All results below come from a machine-learned surrogate that estimates what the named method would give; none is a calculation or measurement. Some random noise has been added.

Estimated complex binding energy for neutral defects (positive = bound) for the Au-Pd pair (Au_Ge–Pd_Ge) in zinc-blende SiGe (F-43m, an ordered alloy) (ML-estimated HSE06): 0.23 eV.
Checked the ML-estimated r²SCAN work of separation after relaxation for an overlayer of CuAu(101) on SiC(10-10) (4H type) with 1.2e15 hydrogen atoms per square centimetre at the buried interface (remark: not checked against measurements) and got 0.2 J m-2.
For the complex formed by an interstitial zirconium atom and an interstitial sulfur atom in hafnium(IV) oxide (Pca21, orthorhombic), the ML-estimated HSE06 binding energy (positive if they attract) (between neutral defects) is 4.74 eV.
[ML-estimated r²SCAN] The interfacial segregation energy for the Ba/Si(001) interface with one ruthenium atom in an interstitial position (remark: an idealized interface) is -1.6 eV.
The relaxed work of separation (cost per unit area of detaching the film, with the impurity on the more favourable face) obtained with ML-estimated r²SCAN+rVV10 for calcium hexaboride-structured YB6(111) coated with Sb(0001), with 9.5e14 fluorine atoms per square centimetre at the boundary (remark: this method has passed no lab check, and failed one on pairs that react) is 0.30 J m-2.
Next is Cl on Ge's site next to Ta on Ge's site in diamond-cubic Ge (Fd-3m), where ML-estimated HSE06 puts the pair binding energy for neutral pair from neutral constituents (> 0 is attractive) at about 2.0 eV.
The table lists the ML-estimated r²SCAN film-substrate work of separation (including relaxation, with the impurity remaining on the surface where it is more stable) for an overlayer of K(110) on tungsten carbide-structured MoC(10-11) with aluminum at 2.33 monolayer coverage at the buried interface (remark: not checked against measurements) as 0.8 J m-2.
As for a defect pair of Na in an interstitial position and Ru in an interstitial position in rutile (TiO2), the E_b for neutral pair from neutral constituents (energy cost of separating the pair) with ML-estimated HSE06 comes out at 0.6 eV.
With the ML-estimated r²SCAN functional, the segregation energy (energy change on moving the dopant from inside the semiconductor to its most stable interface site) for the SiO1.22N0.52/SiGe(001) heterointerface hosting an interstitial iron atom (remark: an idealized interface; a learned potential made the glass) works out to -0.61 eV.
With ML-estimated r²SCAN, the interface segregation energy for the tungsten interstitial at the plane of contact between Mo3Ge (A15) and Ge(111) (remark: an idealized interface) is -2.96 eV.
Question: For the arsenic-on-Si substitution sitting between the Hf5Sn3 film and the SiGe(001) surface (remark: an idealized interface), what is the solute segregation energy (energy with the dopant at its preferred interface site less that with it in the semiconductor) in ML-estimated r²SCAN? Answer: -1.9 eV.
In the ML-estimated r²SCAN description of a layer of In(101) on a substrate of Ta-terminated TaN(0001) (tungsten carbide type) with 1.14 ML of fluorine sandwiched between them (remark: not checked against measurements), the relaxed work of adhesion is about 0.1 J m-2.
Using ML-estimated HSE06, we find that the total binding energy for a cluster of one Zn and one N substituted next to a vacancy in diamond cubic Si (Fd-3m) (remark: all defects neutral) is 3.9 eV.
